Estimates, from a fitted model

Zr0.99Ge0.01Se2 exhibits an ML-estimated electron affinity of 4.78 eV.